Estimated by a model fitted to DFT

N on B's site next to interstitial Li in h-BN (P63/mmc) was studied in estimated HSE06, where its binding energy (positive if they attract) (N_B(0) + Li_i(0) → N_B–Li_i(0)) equals 2.69 eV.
Br replacing Se adjacent to C replacing Zn (Br(Se)–C(Zn)) in zinc selenide was studied in ML-predicted HSE06, where its binding energy (positive if they attract) (between neutral defects) equals 1.27 eV.
Within ML-predicted HSE06, B replacing Hf adjacent to Si replacing O (B(Hf)–Si(O)) in baddeleyite-type hafnium oxide (remark: shallow levels aren't counted) is found to have a transition level above valence band (+5/+3) of 2.04 eV.
Ge replacing Si adjacent to C in an interstitial position (Ge(Si)–C(i)) in alpha-quartz silica was studied in ML-predicted HSE06, where its binding energy (positive if they attract) (between neutral defects) equals 0.55 eV.